At the ML-DFT-r2SCAN level, orthorhombic Ga<sub>2</sub>GeMgN<sub>4</sub> [Pnma] shows a m<sub>h</sub>* of 1.57 mₑ. According to ML-r2SCAN+U, monoclinic Dy<sub>2</sub>MnO<sub>6</sub>Tc [P2<sub>1</sub>/c] has a m<sub>h</sub>* of 4.2 mₑ. According to ML-r2SCAN+rVV10, triclinic Al<sub>10</sub>As<sub>3</sub>NaP<sub>8</sub>Zn [P-1] has a m<sub>h</sub>* of 0.92 mₑ. At the ML-r2SCAN+rVV10 level, PuI2Cl [Immm] shows a m<sub>h</sub>* of 5.8 mₑ. According to ML-r2SCAN+rVV10, C6H15N3OP2 [P-3] has a m<sub>h</sub>* of 9.1 mₑ. According to ML-r2SCAN+rVV10, without spin-orbit coupling, averaged at 300 K, over all directions, MgHgTe2 [I-42d] has a mean hole effective mass m<sub>h</sub>* of 0.71 mₑ. According to ML-r2SCAN+rVV10, Pb8H6GaN3Se2 [P21/c] has a m<sub>h</sub>* of 0.85 mₑ. At the ML-r2SCAN+rVV10 level, triclinic Br<sub>6</sub>Cs<sub>2</sub>InK [P-1] shows a m<sub>h</sub>* of 4.1 mₑ. At the ML-DFT-r2SCAN level, orthorhombic Cl<sub>2</sub>LiO<sub>4</sub>Sb<sub>3</sub> [Amm2] shows a m<sub>h</sub>* of 1.41 mₑ. At the ML-DFT-r2SCAN level, orthorhombic AuInS<sub>4</sub>Zr [Imma] shows a m<sub>h</sub>* of 0.67 mₑ. At the ML-r2SCAN+rVV10 level, monoclinic CsHgIS [P2<sub>1</sub>/m] shows a m<sub>h</sub>* of 1.57 mₑ. At the ML-r2SCAN+U level, triclinic B<sub>2</sub>Cd<sub>4</sub>H<sub>2</sub>O<sub>18</sub>Si<sub>4</sub>Sn [P-1] shows a m<sub>h</sub>* of 8.2 mₑ.